ML-r²SCAN+rVV10 with HSE06 band edges gives MgWO4 (−111) (wolframite structure) covered by Ir (001) a Schottky barrier height for electrons of 1.34 eV.
ML-r2SCAN predicts that La2O3 (R-3) has a modulus of rigidity of 37.7 GPa.
ML-r2SCAN predicts that a SnSi2P4(2 1 1) slab (I-42m, no. 121) (from the bulk band edges) has an E_vac − E_VBM of 5.39 eV.
ML-r2SCAN gives the (0 0 1) surface of lead formate (C2H2O4Pb) (P2_12_12_1, no. 19) a r2SCAN-calculated sulfur adsorption energy ΔE_S of 0.90 eV.
ML-r2SCAN predicts that amorphous SiO2/HfO2 with an oxide layer of 50% Mg and 50% Tm, at 10.9×10¹⁴ cations/cm² (remark: a learned potential made the glass; this method failed a lab check; the HfO2 is largely crystalline) has a ΔV_th of -0.286 V.
ML-HSE06 with spin–orbit coupling predicts that a GaAs1−xSbx (x = 0.875)/In0.3125Al0.6875As0.125Sb0.875 heterostructure grown on InP(001) (remark: this method failed a lab check) has a valence band step from In0.3125Al0.6875As0.125Sb0.875 to GaAs0.125Sb0.875 of 0.19 eV.
ML-r²SCAN+rVV10 predicts that orthorhombic ZnSiN2 (010)/orthorhombic NiGe (001) (remark: this method failed a lab check) has an interfacial work of separation of 2.00 J m⁻².
ML-r²SCAN with HSE06 band edges gives RhTe2 on Si(111), with segregated Ti (remark: this method failed a lab check) a Schottky barrier height for electrons of 0.41 eV.
ML-r2SCAN predicts that Cs2K2Cd3O5 (C2/c, no. 15) has an electron band mass of 0.36 m0.
ML-r²SCAN+rVV10 gives KCl (110) (rock salt structure) covered by Re (0001) (remark: this method failed a lab check) an interfacial work of separation of 0.52 J m⁻².
ML-r2SCAN predicts that RbSr2Cl5 (Cmcm) (temperature: 300) has an isotopically pure average lattice thermal conductivity at 300 K (r2SCAN, BTE) of 0.77 W/(m·K).
ML-r²SCAN with HSE06 band edges predicts that a Fe self-interstitial (Fe_i) in ordered FeTe0.75Se0.25 (P1, no. 1) (in the growth that favours it most) (remark: further charges may be stable) has an energy of defect formation with the Fermi level at the gap centre of 1.39 eV.
ML-r2SCAN gives the AlGaN2 (000-1)–W interface an interfacial energy of 1.92 J m⁻².
ML-r²SCAN+rVV10 gives fcc Co (100)/tetragonal InGaAs2 (112) [zincblende (110)] (remark: this method failed a lab check) an interfacial work of separation of 2.14 J m⁻².
ML-r2SCAN gives Ta5RuCo4 (Pnna, no. 52) a bulk elastic modulus of 228 GPa.
ML-r2SCAN predicts that the (2 0 1) surface of TlCd2O2(FeO3) (Pbam, no. 55) has an E_vac − E_VBM of 5.43 eV.
ML-r²SCAN+rVV10 with HSE06 band edges predicts that hexagonal PtSb (10-10)/monoclinic Ga2O3 (100) (remark: this method failed a lab check) has a Schottky barrier height for electrons of 0.91 eV.
ML-HSE06 with spin–orbit coupling predicts that a GaAs1−xSbx (x = 0.625)/GaAs1−xPx (x = 0.4375) heterostructure grown on In0.5Al0.5As(001) (remark: this method failed a lab check) has a valence band step from GaAs0.5625P0.4375 to GaAs0.375Sb0.625 of 0.44 eV.
ML-r²SCAN with hybrid band edges predicts that amorphous Hf0.9Si0.1O2 on 4H-SiC (remark: a learned potential made the glass; this method failed a lab check) has a conduction band step from 4H-SiC to Hf0.9Si0.1O2 of 1.08 eV.
ML-r2SCAN predicts that BeIn2SnO6 (P3m1) has an isotopically pure average lattice thermal conductivity at 300 K (r2SCAN, BTE) of 9.9 W/(m·K).
ML-HSE06 gives PbAl2Sb2O7 (R32) an optical permittivity ε_opt of 3.53.
ML-r2SCAN predicts that an ordered Nb1.5Ta1.5Bi(10-11) slab (R32, no. 155) has an E_surf of 1.85 J m⁻².
ML-r2SCAN gives a Zr2Ir3Ni3(0001) slab (P6_3/mmc, no. 194) an E_surf of 2.33 J m⁻².
ML-r2SCAN predicts that a neutral Ca monovacancy (V_Ca) in Ca6Au5Si (Cmmm, no. 65) (Ca-rich) has a formation energy E_f of 2.02 eV.
ML-LDA gives the (010) surface of Co3BiTe10S6 (Pc) a WF of 5.00 eV.
ML-r2SCAN predicts that amorphous SiO2/HfO2 with an oxide layer of 50% B and 50% Tm (remark: a learned potential made the glass; this method failed a lab check; the HfO2 is largely crystalline) has a ΔV_th of -0.191 V.
an ML model of the study of adsorption in HSE06+D4 (starting from r²SCAN's structures) predicts that a HgAl2ThO6(0 0 1) slab (P-1, no. 2) has a ΔE_F* (HSE06+D4) of 2.02 eV.
ML-r2SCAN gives Fe76Pt18P6 metallic glass (remark: a learned potential made the glass) a mass per unit volume of 9.86 g/cm3.
ML-r²SCAN+rVV10 with HSE06 band edges gives cubic VN (100)/orthorhombic SnS (100) (remark: this method failed a lab check) a Schottky barrier height for electrons of 0.13 eV.
an ML model of a dielectric-dependent hybrid with spin–orbit coupling gives a PbHfO3/AgSbO3 heterostructure grown on NdGaO3(001) (remark: this method failed a lab check) a conduction band step from PbHfO3 to AgSbO3 of -2.39 eV.
ML-r2SCAN gives HfBe2Ra2 (P-3m1, no. 164) a Drude plasma frequency calculated with r2SCAN of 2.75 eV.
ML-r²SCAN+rVV10 with HSE06 band edges predicts that CuAu(101) on KTaO3(110) (cubic perovskite structure) has a Schottky barrier height for electrons of -0.17 eV.